# Learned estimates of DFT results for materials that may not exist (not first-principles results)

Crystal  Space group  System  Functional  Remark  Result
ZnGa₂GeAs₄  I4̄, No. 82  neutral V_Zn defect, Zn-rich  ML-r2SCAN  -  formation enthalpy 2.42 eV
TlBi₅Nb₄O₁₈  Cm, No. 8  -  ML-r2SCAN  -  compression modulus 67 GPa
AgIn₃As₂Te₂  P4̄m2, No. 115  Oᵢ defect  an ML model of the study of a defect (r²SCAN+rVV10, against HSE06's band edges)  further charges may be stable  energy of formation of the defect with the Fermi energy at the gap centre, in the growth limit that favours it 1.73 eV
kesterite-type Cu₂ZnSnS₄  -  Al_Zn defect, in the growth that favours it most  ML-r²SCAN with HSE06 band edges  further charges may be stable  defect formation energy at mid-gap 0.35 eV
Sr₃Ge₅  Cmcm, No. 63  Ge hopping between interstitial positions, path: the easiest  ML-r²SCAN on a learned potential's paths  -  migration energy 0.52 eV
Ca₃CuSn₃  C2/m, No. 12  -  ML-r2SCAN  -  compression modulus 47.9 GPa
Nd₃CuSi₃  Imm2, No. 44  -  ML-r2SCAN  -  ħω_p 2.40 eV
amorphous Ge17Sb19Se52Te12  -  -  ML-r²SCAN+D3  a learned potential made the glass  estimated electronic band gap ignoring tail states 1.54 eV
ScBiAsCl₃  P3̄, No. 147  -  ML-r²SCAN+rVV10  -  modulus of rigidity (G) 9.9 GPa
non-crystalline Hf₁₂.₈Al₁₁.₂Si₉.₅Y₇.₉O₂₉.₃N₂₉.₃  -  -  ML-r2SCAN  a learned potential made the glass  dielectric constant κ (static) 15.6
two-layer Nb₂Se₃ slab  -  -  ML-r²SCAN+rVV10  this method failed a lab check  ideal work of separation 0.373 J/m^2
(001) Na₅AgGe₂S₇ surface  C2/c, No. 15  -  ML-r2SCAN  -  surface formation energy 0.32 J/m^2
monolayer PdS2 on IrTe2  -  -  ML-r²SCAN+rVV10  -  unrelaxed W_sep 0.31 J/m^2
HfNi₈Bi₂Sb₂₅  R3m, No. 160  -  ML-r2SCAN  -  ħω_p 2.62 eV
Ge₂TeSe  Pm, No. 6  Sb_Te defect  ML-HSE06  further charges may be stable  (0/-1) acceptor level above the valence band 0.00 eV
Ru  P6₃/mmc, No. 194  Ge at infinite dilution  ML-r2SCAN  -  E_sol relative to the pure solute element 0.22 eV